Estimated by a model fitted to DFT

Task: estimate the ML-predicted r²SCAN+rVV10 result for the tetragonal W2B(101)/orthorhombic TlF(100) interface (remark: this method failed a lab check: work of separation).
Answer: work of separation 0.95 J m-2

Task: estimate the ML-predicted r²SCAN+rVV10 result for the hexagonal Ta5N6(0001)/hexagonal Nb4AlC3(0001) interface.
Answer: work of separation 2.63 J m-2